# Machine-learning estimates for real and hypothetical materials (not calculations)

We ran ML-r2SCAN+rVV10 on YNaS2 [C2/c, no. 15] (remark: without LO-TO splitting) and found that its top optical phonon is 290 cm-1.

When W4ZnCa3O16 [C2/m, no. 12] is calculated with ML-r2SCAN (remark: without LO-TO splitting), the top optical phonon is 931 cm-1.

When Ba2YNbO6 [R-3] is calculated with ML-r2SCAN (remark: without LO-TO splitting), the top optical phonon is 807 cm-1.

When ZnS2F [C2221] is calculated with ML-r2SCAN+rVV10 (remark: without LO-TO splitting), the top optical phonon is 607 cm-1.

When AlPSe2S2 [P1, no. 1] is calculated with ML-r2SCAN+rVV10 (remark: without LO-TO splitting), the top optical phonon is 548 cm-1.

We ran ML-r2SCAN+rVV10 on Bi2CrSe6 [R3, no. 146] (remark: without LO-TO splitting) and found that its top optical phonon is 243 cm-1.

We ran ML-r2SCAN on Zn7Ni5Zr [Amm2, no. 38] (remark: without LO-TO splitting) and found that its top optical phonon is 285 cm-1.

When Li4Ca(BO3)2 [Pnnm] is calculated with ML-r2SCAN (remark: without LO-TO splitting), the top optical phonon is 1359 cm-1.